Machine-learning estimates, not calculations

Calculations on Cu(100) on a PdGa(100) substrate with surrogate r²SCAN+rVV10 yield an interfacial work of separation of 2.84 J/m2.
Calculations on KNdTe₂(101̄4) on a Si₃Ge(112) [diamond structure (110)] substrate with surrogate r²SCAN+rVV10 yield an interfacial work of separation of 0.75 J/m2.
With surrogate r²SCAN+rVV10, we obtain for MnPt(101) on a Tb(101̄0) substrate an interfacial work of separation of 3.56 J/m2.
Calculations on PbTi₃O₇(001) on a KErS₂(0001) substrate with surrogate r²SCAN+rVV10 yield an interfacial work of separation of 0.9 J/m2.
With surrogate r²SCAN+rVV10, we obtain for TbZn(110) on a BaNbO₃(110) substrate an interfacial work of separation of 1.88 J/m2.
With surrogate r²SCAN+rVV10, we obtain for P63/mmc Zr3Al3C5(0001) on R-3c NaNO3(0001) (remark: this method failed a lab check: work of separation) an interfacial work of separation of 2.05 J/m2.
With surrogate r²SCAN+rVV10, we obtain for Fm-3m LaH2(111) on I41/a SrZnF4(112) (remark: this method failed a lab check: work of separation) an interfacial work of separation of 1.3 J/m2.
With surrogate r²SCAN+rVV10, we obtain for P63/mmc Ho(10-11) on R-3m KPrO2(10-14) (remark: this method failed a lab check: work of separation) an interfacial work of separation of 0.97 J/m2.
With surrogate r²SCAN+rVV10, we obtain for Cmc21 Ag5SbS4(010) on P21/c LaTaO4(100) an interfacial work of separation of 0.49 J/m2.
Calculations on CuAu₃(111) on a Cu(111) substrate with surrogate r²SCAN+rVV10 yield an interfacial work of separation of 2.88 J/m2.
Calculations on BaPdS₂(110) on a tetragonal HfO₂(101) substrate with surrogate r²SCAN+rVV10 yield an interfacial work of separation of 0.62 J/m2.
Calculations on ε-GaSe(0001) on a TbVO₄(110) substrate with surrogate r²SCAN+rVV10 yield an interfacial work of separation of 0.24 J/m2.
Calculations on Nb₃Sn(100) on a ZnTe(100) substrate with surrogate r²SCAN+rVV10 (remark: this method failed a lab check: work of separation) yield an interfacial work of separation of 1.61 J/m2.
With surrogate r²SCAN+rVV10, we obtain for P-3m1 SrMg2N2(0001) on P63mc InN(0001)B an interfacial work of separation of 2.26 J/m2.
Calculations on bcc W(110) on a SrAg₅(0001) substrate with surrogate r²SCAN+rVV10 yield an interfacial work of separation of 2.92 J/m2.
With surrogate r²SCAN+rVV10, we obtain for C2/m NbSb2(10-1) on P21/c MoO2(10-1) an interfacial work of separation of 1.08 J/m2.